Surrogate-model predictions

## monoclinic HfO2 (space group P21/c), interstitial F next to interstitial N
ML-estimated HSE06 results
binding energy (positive if they attract) (between neutral defects): 2.26 eV